Compound  Space group  Functional  Result
SnSe  P43212  ML-DFT (r2SCAN)  density 5.7 g/cm³
Zn28H22Cl2As2  No. 2  ML-r2SCAN+rVV10 shifted to the HSE06 gap  efficiency of an ideal solar cell 0.5 μm thick by direct absorption 15 %
DyPtGa2  No. 63  ML-DFT (r2SCAN)  states at the Fermi level 0.34 per eV per atom
Sc2Ni3Ca3  Pmmm  ML-DFT (r2SCAN)  magnetisation 0.02 T
RbMgCuGeS2O2  No. 14  ML-DFT (r2SCAN)  birefringence 0.23
Ga4Mo6H17O5F3  No. 82  ML-r2SCAN+rVV10  distance to the next conduction band 0.3 eV
CaTiMnCrTeO10  No. 1  ML-r2SCAN+U and HSE06  largest shear thickness coupling k2 2 %
Mn24Co5Si3Mo3Ru3  I-43m  ML-DFT (r2SCAN)  interband ε2 (0.5 eV) 75
Mg6Cd3NiO13  Imma  ML-r2SCAN+U shifted to the HSE06 gap  refractive index at long wavelengths 2.2
Ba2Th2Ni3Sb6Mo4  No. 107  ML-DFT (r2SCAN)  net magnetic moment 0.00 μB per atom
AgGaSeS  I212121  ML-DFT (r2SCAN)  hole polaron binding 23 meV
MgMn2Al12Ru15  No. 71  ML-DFT (r2SCAN)  mean interband ε2 from 800 to 2500 nm 38
La5Si2BO13  Pm  ML-DFT (r2SCAN)  volume 14 Å³ per atom
Mg2Ir3Ga4Sn  No. 115  ML-DFT (r2SCAN)  highest plasma frequency 4.9 eV
Zr6Co16Si7  Fm-3m  ML-DFT (r2SCAN)  isochoric specific heat at 298 K 0.38 J/(g K)
Zr3Ir2AuZn3  No. 189  ML-DFT (r2SCAN)  lowest plasma frequency 2.8 eV